Surrogate-model predictions

We ran ML-estimated r²SCAN+rVV10 on B1 magnesium oxide (100) grown on tetragonal thallium indium diselenide (211) and found that its interfacial work of separation is 0.5 J m-2. We ran ML-estimated r²SCAN+rVV10 on cubic ZrIr$_3$(111) grown on tetragonal BaCu$_2$O$_2$(100) (remark: this method failed a lab check: work of separation) and found that its interfacial work of separation is 2 J m-2. We ran ML-estimated r²SCAN+rVV10 on P212121 KAs(001) on F-43m Li2AgSb(100) and found that its interfacial work of separation is 0.7 J m-2. We ran ML-estimated r²SCAN+rVV10 on P4/nmm SmSF(001) on Fm-3m LiF(100) and found that its interfacial work of separation is 0.4 J m-2. We ran ML-estimated r²SCAN+rVV10 on cubic indium phosphide (110) grown on hexagonal tungsten disulfide (0001) and found that its interfacial work of separation is 0.2 J m-2. We ran ML-estimated r²SCAN+rVV10 on tetragonal dimolybdenum boride (001) grown on A15 tungsten(100) and found that its interfacial work of separation is 6.4 J m-2. When orthorhombic YGe(010) grown on cubic PtAl(110) is calculated with ML-estimated r²SCAN+rVV10, the interfacial work of separation is 3 J m-2. We ran ML-estimated r²SCAN+rVV10 on Fd-3m LaMg2(111) on P6/mmm FeSn(10-10) and found that its interfacial work of separation is 2.2 J m-2.